BaTa2O6 (P4_2/mnm, No. 136) | ML-r²SCAN | mean lattice thermal conductivity with one isotope of each element at 300 K by the Boltzmann equation in r2SCAN 3.17 W/(m K)
KPt2Se3 (R-3m), at 300 K | ML-r2SCAN+rVV10 | isotopically pure lattice thermal conductivity 3.5 W/(m K)